Approximate values: calculated results with some random noise added.

Q: What is the approximate HSE06 + spin-orbit coupling valence-band offset (GaAs minus In₀.₄₃₇₅Al₀.₅₆₂₅As₀.₅P₀.₅) for GaAs/In0.4375Al0.5625As0.5P0.5 on GaAs(001)? A: 0.49 eV.
In the approximate HSE06 + spin-orbit coupling description of the Si₀.₄₆₈₇₅Ge₀.₅₃₁₂₅–Si₀.₇₅Ge₀.₂₅ heterointerface, coherently strained to (001)-oriented Si₀.₅Ge₀.₅, the valence-band offset (Si₀.₄₆₈₇₅Ge₀.₅₃₁₂₅ minus Si₀.₇₅Ge₀.₂₅) is 0.2 eV.
System: InAs0.1875P0.8125/InAs0.0625P0.9375 on InP(001); functional: approximate HSE06 + spin-orbit coupling; valence-band offset (InAs₀.₁₈₇₅P₀.₈₁₂₅ minus InAs₀.₀₆₂₅P₀.₉₃₇₅): about -0.1 eV.
Result for In0.8125Al0.1875As0.25P0.75/In0.5625Al0.4375As on InP(001), approximate HSE06 + spin-orbit coupling level, valence-band offset (In₀.₈₁₂₅Al₀.₁₈₇₅As₀.₂₅P₀.₇₅ minus In₀.₅₆₂₅Al₀.₄₃₇₅As): -0.24 eV.
Entry for the Sr₀.₅Pb₀.₅Zr₀.₅Hf₀.₅O₃–CaZr₀.₇₅Sn₀.₂₅O₃ heterointerface, coherently strained to (001)-oriented Sr₀.₅Pb₀.₅Zr₀.₅Hf₀.₅O₃: approximate dielectric-dependent hybrid + spin-orbit coupling valence-band offset (Sr₀.₅Pb₀.₅Zr₀.₅Hf₀.₅O₃ minus CaZr₀.₇₅Sn₀.₂₅O₃) = 1.20 eV.
For the β-Ga₂O₃–β-Al₀.₇₅Ga₁.₂₅O₃ heterointerface, coherently strained to (001)-oriented β-AlGaO₃ (remark: this method failed a lab check: barrier for holes), the valence-band offset (β-Ga₂O₃ minus β-Al₀.₇₅Ga₁.₂₅O₃) expected from approximate dielectric-dependent hybrid + spin-orbit coupling is about 0.0 eV.
Based on approximate HSE06 + spin-orbit coupling, the valence-band offset (In₀.₉₃₇₅Ga₀.₀₆₂₅As₀.₂₅P₀.₇₅ minus In₀.₈₇₅Al₀.₁₂₅As₀.₆₈₇₅P₀.₃₁₂₅) for the In₀.₉₃₇₅Ga₀.₀₆₂₅As₀.₂₅P₀.₇₅–In₀.₈₇₅Al₀.₁₂₅As₀.₆₈₇₅P₀.₃₁₂₅ heterointerface, coherently strained to (001)-oriented InP is estimated at about -0.33 eV.
